Machine-learning estimates, not calculations

{"compound": "monoclinic HfO2", "system": "complex formed by a strontium-on-hafnium substitution and vanadium in an interstitial position", "method": "ML-estimated HSE", "remark": "shallow levels aren't counted", "(2−/3−) thermodynamic transition level above the valence band edge [eV]": 5.36}
{"compound": "wurtzite AlN", "system": "Se-on-N substitution adjacent to one O atom in place of a host N atom", "method": "estimated HSE06", "remark": "shallow levels aren't counted", "transition level above valence band (+2/0) [eV]": 4.29}
{"compound": "monoclinic ZrO2", "space_group": "P21/c", "system": "interstitial K directly beside a single W atom replacing Zr", "method": "ML-HSE06", "remark": "shallow levels aren't counted", "0/-1 charge-state transition energy above the VBM [eV]": 4.98}
{"compound": "4H-SiC", "system": "Si substituting for C next to a vacancy on the Si site", "method": "ML-estimated HSE06", "remark": "shallow levels aren't counted", "(-1/-2) level measured from the valence band maximum [eV]": 2.34}